formula; functional; remark; electron injection barrier [eV]
AlGaN₂(0001̄)–VB₂ interface; ML-r2SCAN with HSE06 band edges; this method failed a lab check; 1.6
6H-SiC(0001)–Tl interface; ML-r2SCAN with HSE06 band edges; this method failed a lab check; 0.9
CdZnTe₂(110)–PdCoO₂ interface; ML-r2SCAN with HSE06 band edges; this method failed a lab check; 0.9
AlAs(110)–VNi₂Ga interface; ML-r2SCAN with HSE06 band edges; this method failed a lab check; 0.7
In₂AsP(001)–TaNi₂Ga interface; ML-r2SCAN with HSE06 band edges; this method failed a lab check; -0.1
c-BN(001)–Sc₅Si₃ interface; ML-r2SCAN with HSE06 band edges; this method failed a lab check; 3.2
O-terminated diamond(001)–OsB₂ interface; ML-r2SCAN with HSE06 band edges; this method failed a lab check; 3.2
β-Ga₂O₃(100)–PtGa₂ interface; ML-r2SCAN with HSE06 band edges; this method failed a lab check; 0.5